In place of calculations or measurements, all entries below give a machine-learned model's estimate of what the named method would yield. Some random noise has been added.

The ML-estimated DFT-r2SCAN segregation energy for the Pt_i defect in the interfacial region of Nb5Si3 (relaxed from COD 1528784)/SiGe(100) (remark: an idealized interface) is about -2.18 eV.
The table lists the ML-estimated DFT-r2SCAN segregation energy per atom (most stable interface position minus a position inside the semiconductor) for the Ru (hcp)/Ge(100) interface with a single lithium interstitial (remark: an idealized interface) as about -0.5 eV.
[ML-estimated DFT-r2SCAN] The segregation energy for an interstitial zinc atom at the interface of HfRh (relaxed from COD 1522742) on Si(100) (remark: an idealized interface) is about -1.9 eV.
In ML-estimated DFT-r2SCAN, the segregation energy (best interface site versus semiconductor bulk, negative values favour pile-up) associated with the Ta_i defect at the interface of Si(100) with an overlayer of ScP (remark: an idealized interface) is -0.11 eV.
ML-estimated DFT-r2SCAN | an interface between ScTaO4 and SiGe(100) containing the titanium interstitial (remark: an idealized interface; a learned potential made the glass) | dopant segregation energy (best interface site relative to the semiconductor interior, negative if the interface is preferred) | -3.8 eV
Evaluating the dopant segregation energy for one tantalum atom in an interstitial position at the plane of contact between YIn and Si(111) (remark: an idealized interface) with ML-estimated DFT-r2SCAN gives -2.04 eV.
Within the ML-estimated DFT-r2SCAN approximation, the minimum segregation energy (interface minus semiconductor interior, at the most favourable site) for gallium on the Si sublattice at the SiGe(100) face beneath a layer of NiGa (remark: an idealized interface) takes the value about -0.5 eV.
With ML-estimated DFT-r2SCAN, the segregation energy (final minus initial energy as the dopant leaves the semiconductor interior for the best interface site) for phosphorus at a site normally held by Si at the Si3Ge(001) face beneath a layer of Ga2O3 (remark: an idealized interface; a learned potential made the glass) is about -0.75 eV.
If you need the dopant segregation energy for an extra vanadium atom between lattice sites at the Si(111) face beneath a layer of TiAl (L10) (remark: an idealized interface), ML-estimated DFT-r2SCAN gives -1.8 eV.
The segregation energy (final minus initial energy as the dopant leaves the semiconductor interior for the best interface site) that ML-estimated DFT-r2SCAN assigns to interstitial lithium at the interface between Nb3Sn (relaxed from COD 1523423) and Si(100) (remark: an idealized interface) is about -0.8 eV.
The ML-estimated DFT-r2SCAN number for the solute segregation energy (energy with the dopant at its preferred interface site less that with it in the semiconductor) of a substitutional phosphorus atom at the interface of Si(100) with an overlayer of Ta2Si (CuAl2 type) (remark: an idealized interface) is -1.48 eV.
The ML-estimated DFT-r2SCAN data give the segregation energy (dopant energy at the best interface site minus that inside the semiconductor) for zirconium at an interstitial site at the Ge(111) face beneath a layer of Pd2Si (Fe2P type) (remark: an idealized interface) as -2.9 eV.
